Estimated by a model fitted to DFT

Calculations on the Co(0001)–TaB(101) interface with surrogate r2SCAN+rVV10 (remark: this method has passed no lab check, and failed one on pairs that react) yield a work of interfacial separation per unit area of 4 J m⁻².

With surrogate r2SCAN+rVV10, we obtain for the C(0001) (P63/mmc)/YCu5(11-21) (P6/mmm) interface an interface separation energy of 0.76 J m⁻².

Calculations on P-3m1 PtSe2(0001) on P-31c Ti3O(0001) with surrogate r2SCAN+rVV10 yield an interface separation energy of 2.9 J m⁻².

With surrogate r2SCAN+rVV10, we obtain for R-3m Cs2O(10-14) on Fm-3m MgO(100) an interface separation energy of 0.58 J m⁻².

With surrogate r2SCAN+rVV10, we obtain for the Sb(0001)–Ti2N(110) interface (remark: this method has passed no lab check, and failed one on pairs that react) a work of interfacial separation per unit area of 2.28 J m⁻².

Calculations on the TaB(001) (Cmcm)/YSi(010) (Cmcm) interface with surrogate r2SCAN+rVV10 yield an interface separation energy of 3.39 J m⁻².

Calculations on the MoP(10-10) (P-6m2)/W(100) (Im-3m) interface with surrogate r2SCAN+rVV10 yield an interface separation energy of 5.64 J m⁻².

Calculations on Fd-3m LaRu2(111) on Pmmn Cu3Sn(100) with surrogate r2SCAN+rVV10 yield an interface separation energy of 2.34 J m⁻².